Estimates, from a fitted model

For each compound: ML-estimated enthalpy of formation [eV per atom]; ML-estimated Debye temperature θ_D [K]; ML-estimated shear modulus [GPa]; ML-estimated thermal conductivity [W/(m K)]; ML-estimated incompressibility [gigapascals]
Au2MnSi, -0.16 178 26.0 16.6 123
Tm6TeO11, -3.46 378 66 1.93 145
Nb4CaO11, -3.00 452 50 2.46 167
Pt2Mg, -0.60 268 64 42.7 174
K3Tc3WO15, -1.82 243 14.1 1.45 28.1
Cu24Ge4Sc2Te19, -0.24 223 24.4 1.04 56
LiHgI2Br, -0.84 115 6.9 0.325 16.2
Ho2P2H, -1.33 321 55 3.41 87
ZrHo2, -0.08 205 26.8 10.6 51
Ge3Cl5, -0.86 174 7.7 1.07 14.1
Ga2Al6SiO14, -3.16 749 90 4.52 183
SeS2, 0.00 164 7.3 2.19 10.8
Hg4Au, -0.04 91.6 10.1 22.5 44.4
IrNi2O4, -1.10 385 60 6.8 186
IrAl2Mg, -0.68 373 70 38.7 132
Ti2CaO5, -3.37 602 69 3.79 134
BaTaF7 (P21/m), -3.76 263 23.0 1.59 41.5
CaCs2, 0.03 62.7 1.49 8.2 3.49
SnCs2I2O4, -1.53 152 10.6 0.81 19.9
MgHBrO, -1.91 329 23.7 2.84 38.0
TiMgKBrN2, -1.39 336 29.3 3.09 53
Hg3Mg2Cs4Cl14, -1.76 161 11.0 0.490 25.8
K2MnW3O11, -2.30 309 33.4 2.10 74
Ti13Rb, 0.01 334 36.4 8.6 79